However they are worded, all statements below give machine-learned estimates of the named method's results, not calculations or measurements. Some random noise has been added.

If you need the binding energy (positive if they attract) (between neutral defects) for a vacancy of Ge next to Ru on Ge's site in alpha-quartz GeO2 (P3121), estimated HSE06 gives 3.7 eV.
The value we adopt for the estimated r2SCAN relaxed film-substrate work of separation of Rh (111) bonded to PtCoO2 (11-20) with 10.4 magnesium atoms per square nanometre in between (remark: not checked against measurements) is 2.7 J/m^2.
Based on estimated r2SCAN+rVV10, the work of separation (relaxed separated slabs minus the joined interface, per unit area, with the impurity on its preferred side) for the interface between NiAl (110) and Ti-ended TiB2 (0001) containing fluorine at a coverage of 0.25 ML (remark: this method has passed no lab check, and failed one on pairs that react) is estimated at 1.6 J/m^2.
Going by estimated HSE06, the binding energy for 1L WS2 containing a single carbon adatom and an added sulfur atom on top of the layer as nearest neighbours (remark: all defects neutral) should be about 1.76 eV.
